Formula & Theory & Remark & Barrier height for holes going from the first layer to the second layer [eV] \\
\hline
GaAs0.6875Sb0.3125/AlP0.375Sb0.625 heterojunction grown on InP(110) & ML-HSE06 + SOC & this method failed a lab check & 0.35 \\
Ge0.875Sn0.125/Ge0.90625Sn0.09375 on Si0.5Ge0.5(110) & ML-HSE06 + SOC & this method failed a lab check & 0.05 \\
In0.25Al0.1875Ga0.5625As/In0.1875Al0.75Ga0.0625As0.5Sb0.5 heterojunction grown on In0.75Al0.25As(001) & ML-HSE06 + SOC & this method failed a lab check & 0.03 \\
Al0.3125Ga0.6875Sb/Hg0.25Cd0.75S0.375Se0.4375Te0.1875 heterojunction grown on AlAs0.3125Sb0.6875(001) & ML-HSE06 + SOC & this method failed a lab check & 1.06 \\
MgSe0.875Te0.125/In0.125Al0.875As0.125Sb0.875 heterojunction grown on InP(001) & ML-HSE06 + SOC & this method failed a lab check & -1.98 \\
In0.1875Ga0.8125Sb/GaAs0.1875P0.8125 heterojunction grown on Al0.75Ga0.25Sb(110) & ML-HSE06 + SOC & this method failed a lab check & 0.44 \\
In0.9375Ga0.0625As/In0.375Al0.625As on InAs0.9375P0.0625(110) & ML-HSE06 + SOC & this method failed a lab check & 0.14 \\
Si0.9375Sn0.0625/Si0.5Ge0.5 heterojunction grown on Si(001) & ML-HSE06 + SOC & this method failed a lab check & -0.26 \\
Zn0.4375Mg0.5625Te/Cd0.375Mg0.625Se heterojunction grown on InP(001) & ML-HSE06 + SOC & this method failed a lab check & 1.20 \\
In0.625Ga0.375As/InAs heterojunction grown on GaAs(001) & ML-HSE06 + SOC & this method failed a lab check & -0.11 \\
In0.25Al0.75As0.625P0.375/In0.8125Al0.1875P heterojunction grown on InP(001) & ML-HSE06 + SOC & this method failed a lab check & 0.12 \\
Al0.5625Ga0.4375As0.9375Sb0.0625/In0.25Al0.6875Ga0.0625As0.9375P0.0625 heterojunction grown on GaSb(001) & ML-HSE06 + SOC & this method failed a lab check & 0.21 \\
AlAs0.375P0.625/Al0.3125Ga0.6875P heterojunction grown on Ge(110) & ML-HSE06 + SOC & this method failed a lab check & -0.26 \\
Al0.0625Ga0.9375As0.375P0.625/In0.375Al0.5Ga0.125As on Al0.6875Ga0.3125As(110) & ML-HSE06 + SOC & this method failed a lab check & -0.14 \\
Hg0.5625Zn0.4375S/Si0.40625Ge0.59375 on Ge(001) & ML-HSE06 + SOC & this method failed a lab check & -1.09 \\
In0.9375Ga0.0625As0.0625P0.9375/In0.5625Ga0.4375As heterojunction grown on InP(001) & ML-HSE06 + SOC & this method failed a lab check & -0.40 \\
Al0.5625Ga0.4375As0.3125Sb0.6875/InAs heterojunction grown on InP0.625Sb0.375(001) & ML-HSE06 + SOC & this method failed a lab check & 0.29 \\
Ge/Si0.46875Ge0.40625Sn0.125 heterojunction grown on Si0.125Ge0.875(001) & ML-HSE06 + SOC & this method failed a lab check & 0.20 \\
Cd0.625Mg0.375S0.75Te0.25/In0.6875Al0.3125As heterojunction grown on InP(110) & ML-HSE06 + SOC & this method failed a lab check & -0.86 \\
In0.3125Al0.5625Ga0.125P/AlAs0.5625Sb0.4375 on GaSb(001) & ML-HSE06 + SOC & this method failed a lab check & -0.28 \\
AlAs0.5625P0.4375/Al0.3125Ga0.6875As0.75Sb0.25 heterojunction grown on Al0.3125Ga0.6875As0.75Sb0.25(001) & ML-HSE06 + SOC & this method failed a lab check & -0.74 \\
ZnSe0.6875Te0.3125/GaAs heterojunction grown on ZnSe(001) & ML-HSE06 + SOC & this method failed a lab check & -0.33 \\
AlAs0.5625P0.4375/Al0.3125Ga0.6875As heterojunction grown on GaAs(001) & ML-HSE06 + SOC & this method failed a lab check & -0.56 \\
In0.5625Ga0.4375P/ZnSe0.875Te0.125 on GaAs(110) & ML-HSE06 + SOC & this method failed a lab check & 0.23 \\